Surrogate-model predictions

[estimated r²SCAN+rVV10] P4/mmm NbRu(110) on R-3c Al2O3(0001) (remark: this method failed a lab check: work of separation): separation work = 2.48 J m⁻²
[estimated r²SCAN+rVV10] P6/mmm HfB2(0001) on P63/mmc Tm(0001): separation work = 5.1 J m⁻²
[estimated r²SCAN+rVV10] Pm-3m RbCaF3(110) on Immm Rb2PtS2(011): separation work = 0.54 J m⁻²
[estimated r²SCAN+rVV10] Pm-3m HfIr3(111) on Pm-3m PaIr3(100): separation work = 5.08 J m⁻²
[estimated r²SCAN+rVV10] Fe(110)/Os(0001) stack: separation work = 5.81 J m⁻²
[estimated r²SCAN+rVV10] P42/mnm ZnF2(100) on Pnma PbBr2(100): separation work = 0.41 J m⁻²
[estimated r²SCAN+rVV10] P2/c GdTaO4(010) on P-3m1 Pr2O2S(0001): separation work = 1.29 J m⁻²
[estimated r²SCAN+rVV10] LaGa2(0001)/Ca(111) stack: separation work = 1.91 J m⁻²
[estimated r²SCAN+rVV10] La2Sn2O7(100)/BaO(100) stack: separation work = 1.28 J m⁻²
[estimated r²SCAN+rVV10] Re(0001) in contact with B-ended HfB2(0001) (remark: this method has passed no lab check, and failed one on pairs that react): ideal work of separation (W_sep) = 5.62 J m⁻²
[estimated r²SCAN+rVV10] Rh(001) in contact with ReB2(11−20) (remark: this method has passed no lab check, and failed one on pairs that react): ideal work of separation (W_sep) = 5.51 J m⁻²
[estimated r²SCAN+rVV10] Ni3Si(111)/PdTe2(0001) stack: separation work = 1.78 J m⁻²
[estimated r²SCAN+rVV10] NdSe(100)/YPd3(100) stack: separation work = 2.62 J m⁻²
[estimated r²SCAN+rVV10] Pm-3m ScAl3(100) on R-3m KNdTe2(10-11) (remark: this method failed a lab check: work of separation): separation work = 0.57 J m⁻²
[estimated r²SCAN+rVV10] CuAu(101)/BaPdS2(010) stack (remark: this method failed a lab check: work of separation): separation work = 0.96 J m⁻²
[estimated r²SCAN+rVV10] NaI(110)/ZnCl2(010) stack: separation work = 0.46 J m⁻²